Values estimated by a neural network:

triclinic O32SiZr15 [P1, #1], Vac(O)^{0} by ML-DFT (r2SCAN) -> total magnetic moment difference (cell with one vacancy minus perfect cell) 0.003 μB
triclinic NaO15Ti9 [P-1, #2], Vac(O)^{0} by ML-DFT (r2SCAN) -> total magnetic moment difference (cell with one vacancy minus perfect cell) 0.009 μB
trigonal NaO6SbU [P312, #149], Vac(O)^{0} by ML-DFT (r2SCAN) -> total magnetic moment difference (cell with one vacancy minus perfect cell) 0.012 μB
NiCu5Ge4 [R-3m], neutral Cu vacancy by ML-DFT (r2SCAN) -> total magnetic moment difference (cell with one vacancy minus perfect cell) 0.003 μB
orthorhombic Cu3IrRh4 [Pmm2, #25], Vac(Rh)^{0} by ML-DFT (r2SCAN) -> total magnetic moment difference (cell with one vacancy minus perfect cell) 0.007 μB
Sr8Hf3SbTe2 [Pm], neutral Te vacancy by ML-r2SCAN+rVV10 -> total magnetic moment difference (cell with one vacancy minus perfect cell) 0.005 μB
orthorhombic NSbSnY4 [Cmcm, #63], Vac(N)^{0} by ML-DFT (r2SCAN) -> total magnetic moment difference (cell with one vacancy minus perfect cell) 0.003 μB
orthorhombic ordered In2Se2.5S0.5 [Imm2, #44], Vac(S)^{0} by ML-r2SCAN+rVV10 -> total magnetic moment difference (cell with one vacancy minus perfect cell) -0.001 μB
tetragonal Cu2F4SiZn [I-42m, #121], Vac(F)^{0} by ML-DFT (r2SCAN) -> total magnetic moment difference (cell with one vacancy minus perfect cell) 0.135 μB
monoclinic S5Sc6 [C2/m, #12], Vac(S)^{0} by ML-DFT (r2SCAN) -> total magnetic moment difference (cell with one vacancy minus perfect cell) 0.001 μB
tetragonal FeHfN2 [P4/nmm, #129], Vac(N)^{0} by ML-DFT (r2SCAN) -> total magnetic moment difference (cell with one vacancy minus perfect cell) 0.033 μB
monoclinic LaN3Se3SrTa2 [Pc, #7], Vac(N)^{0} by ML-DFT (r2SCAN) -> total magnetic moment difference (cell with one vacancy minus perfect cell) 0.005 μB
orthorhombic O16Pd7Sn [Pmmm, #47], Vac(O)^{0} by ML-hybrid DFT (HSE06) -> total magnetic moment difference (cell with one vacancy minus perfect cell) -0.003 μB
orthorhombic Ba3Ca4Cu2O9 [Pccn, #56], Vac(O)^{0} by ML-DFT (r2SCAN) -> total magnetic moment difference (cell with one vacancy minus perfect cell) 0.002 μB
tetragonal Ag3Ca2In3O8 [P-4, #81], Vac(O)^{0} by ML-r2SCAN+rVV10 -> total magnetic moment difference (cell with one vacancy minus perfect cell) -0.001 μB
trigonal Li2N9TlZr6 [P-31m, #162], Vac(N)^{0} by ML-DFT (PBEsol) -> total magnetic moment difference (cell with one vacancy minus perfect cell) 0.001 μB